Surrogate-model predictions

Fm-3m PtIn2(110) on I-4 BPO4(100); surrogate r²SCAN+rVV10 (remark: this method failed a lab check: work of separation); work of separation 0.4 J/m²
P42/n Ag4SiO4(101) on P-421m BaSe3(101); surrogate r²SCAN+rVV10; work of separation 1.25 J/m²
LaNi$_2$(111)/NdB$_6$(111); surrogate r²SCAN+rVV10; work of separation 2.21 J/m²
RbAlF$_4$(100)/ScVO$_4$(100); surrogate r²SCAN+rVV10; work of separation 0.73 J/m²
V(100)/ScGe(001); surrogate r²SCAN+rVV10; work of separation 3.03 J/m²
Pm-3m SrMg(110) on Pm-3m YAg(100); surrogate r²SCAN+rVV10; work of separation 1.7 J/m²
I-42d ZnSnSb2(100) on P63mc BeO(11-20); surrogate r²SCAN+rVV10; work of separation 0.23 J/m²
NbIr$_3$(100)/Cu$_2$ZnSnS$_4$(100); surrogate r²SCAN+rVV10 (remark: this method failed a lab check: work of separation); work of separation 3.04 J/m²
Im-3m V(100) on P6/mmm AlB2(10-12); surrogate r²SCAN+rVV10; work of separation 5.19 J/m²
NbB(010)/YPO$_4$(110); surrogate r²SCAN+rVV10 (remark: this method failed a lab check: work of separation); work of separation 1.59 J/m²
TaC(100)/InSb(100); surrogate r²SCAN+rVV10 (remark: this method failed a lab check: work of separation); work of separation 1.08 J/m²
Ru$_5$Si$_3$(010)/MoP(10$\bar{1}$1); surrogate r²SCAN+rVV10; work of separation 3.6 J/m²
Pt(100)/CaH$_2$(011); surrogate r²SCAN+rVV10 (remark: this method failed a lab check: work of separation); work of separation 2.94 J/m²
hexagonal Co(0001)/LuPd(110); surrogate r²SCAN+rVV10; work of separation 3.12 J/m²
Pb$_2$ZrTiO$_6$(110) [perovskite (100)]/RbF(100); surrogate r²SCAN+rVV10; work of separation 1.61 J/m²
Pm-3m TiTc(111) on Fm-3m BaF2(111); surrogate r²SCAN+rVV10 (remark: this method failed a lab check: work of separation); work of separation 1.41 J/m²
ZrN(100)/LiC(011); surrogate r²SCAN+rVV10 (remark: this method failed a lab check: work of separation); work of separation 1.51 J/m²
CaAgP(10$\bar{1}$0)/SrMg$_2$N$_2$(0001); surrogate r²SCAN+rVV10; work of separation 1.15 J/m²
YTaO$_4$(010)/BaMoO$_4$(101); surrogate r²SCAN+rVV10; work of separation 0.72 J/m²
LiGa(110)/LaS(100); surrogate r²SCAN+rVV10; work of separation 1.15 J/m²
CdCN$_2$(01$\bar{1}$2)/InTaO$_4$(010); surrogate r²SCAN+rVV10; work of separation 1.06 J/m²
LaMg(110)/AgAlS$_2$(101); surrogate r²SCAN+rVV10 (remark: this method failed a lab check: work of separation); work of separation 1.97 J/m²
Sb$_2$Te$_2$Se(0001)/GeS(001); surrogate r²SCAN+rVV10; work of separation 0.23 J/m²
V$_3$B$_2$(201)/NdScO$_3$(100); surrogate r²SCAN+rVV10 (remark: this method failed a lab check: work of separation); work of separation 2.71 J/m²